rhombohedral AlF<sub>3</sub>(0001) covered by layered LiNbO<sub>2</sub>(0001) / ML-r2SCAN+rVV10 with HSE06 band edges / valence offset (film less substrate): 7.0 eV
MoCr<sub>2</sub> in P6<sub>3</sub>/mmc, (10-12) surface / ML-r2SCAN meta-GGA / surface energy: 3.3 J/m²
Co with Ga in solid solution (700 K) / ML-r2SCAN meta-GGA / free energy of segregation to grain boundaries: -0.2 eV
IrCuAl<sub>2</sub> in P4/mmm, (110) surface / ML-r2SCAN+rVV10 / surface energy: 1.8 J/m²
interface of In<sub>0.125</sub>Ga<sub>0.875</sub>As with In<sub>0.375</sub>Al<sub>0.625</sub>As<sub>0.4375</sub>P<sub>0.5625</sub> grown on In<sub>0.125</sub>Ga<sub>0.875</sub>As(001) / ML-HSE06+SOC (remark: this method failed a lab check) / hole barrier from the first layer into the second: 0.6 eV
SrMg2P2 in P-3m1 / ML-HSE06 hybrid DFT / electronic permittivity: 6.8
rhombohedral ZnTiO<sub>3</sub>(0001) covered by TiO<sub>2</sub>(101) [I4<sub>1</sub>/amd] / ML-r2SCAN+rVV10 with HSE06 band edges / valence offset (film less substrate): -0.6 eV
Y<sub>3</sub>NiSi<sub>3</sub> in Imm2 / ML-r2SCAN meta-GGA / energy of formation: -0.8 eV per atom
HfNiRhAg in Pmmm / ML-r2SCAN meta-GGA / estimated band gap: 0.0 eV
interface of La<sub>0.5</sub>Y<sub>0.5</sub>Al<sub>0.75</sub>Sc<sub>0.25</sub>O<sub>3</sub> with NaSbO<sub>3</sub> grown on Ca<sub>0.5</sub>Pb<sub>0.5</sub>Hf<sub>0.25</sub>Sn<sub>0.75</sub>O<sub>3</sub>(001) / an ML model of a dielectric-dependent hybrid+SOC (remark: this method failed a lab check) / hole barrier from the first layer into the second: 0.5 eV
Ag12GaIr11S24 in P-3m1 / ML-r2SCAN, quasi-harmonic to first order / mean linear thermal expansion at 300 K by r2SCAN: 6 10⁻⁶/K
CsTa4VAg2O14 in P-3 / ML-r2SCAN+rVV10 / shear modulus: 42 GPa